Estimates, from a fitted model

Each compound, then its ML-estimated volume per atom [Å^3]
RbKH4S2N2O6 [P-1, no. 2], 13.0
titanium zirconium oxide (Ti0.15Zr0.85O2), 11.3
intermetallic DyPbCu, 22
K21Sr2Li8Nb3P16, 28
FW6, 15.0
K2Gd2GeP8O26, 13.4
Sr3WI2O5, 21
CsH4N3C6SO3, 13.1